Within ML-r²SCAN, the (11-1) surface of Rb4Co2Se2S [C2/c] is found to have an ionization energy of 2.25 eV. Hf2N2ClBr(100) surface [#11] was studied in ML-r²SCAN, where its ionization energy equals 6.80 eV. The (001) surface of K2S2 [Immm] was studied in ML-r²SCAN, where its ionization energy equals 2.93 eV. Li4Ca3Ge2N6(100) surface [#12] was studied in ML-r²SCAN, where its ionization energy equals 3.18 eV. CsBeH2(111) surface [#127] was studied in ML-r2SCAN+rVV10, where its ionization energy equals 2.54 eV. The (100) surface of AgCuMgSiS4 [Pc] was studied in ML-r2SCAN+rVV10, where its ionization energy equals 5.57 eV. Within ML-r²SCAN, KAuGeS4(001) surface [#136] is found to have an ionization energy of 4.86 eV. Within ML-r2SCAN+rVV10, the (310) surface of Ca2Zn2SO7 [Im-3m] is found to have an ionization energy of 5.47 eV. Within ML-r²SCAN, Cs2Be3Te4(001) surface [#72] is found to have an ionization energy of 2.06 eV. Within ML-r²SCAN, K2InPuO6(100) surface [#2] is found to have an ionization energy of 4.73 eV. Within ML-r²SCAN, Al2VS4(100) surface [#12] is found to have an ionization energy of 4.96 eV. Within ML-r²SCAN, AuSbS2(100) surface [#14] is found to have an ionization energy of 5.59 eV. Cs4TeWO8(001) surface [#4] was studied in ML-r2SCAN+rVV10, where its ionization energy equals 4.32 eV. The (100) surface of Sr2CrRuO6 [I4/m] was studied in ML-r²SCAN, where its ionization energy equals 4.95 eV. The (11-2) surface of MnMo2O8 [C2/m] was studied in ML-r2SCAN+rVV10, where its ionization energy equals 8.46 eV. Within ML-r2SCAN+U, Mn2Ca(P2O7)2(110) surface [#15] is found to have an ionization energy of 7.23 eV.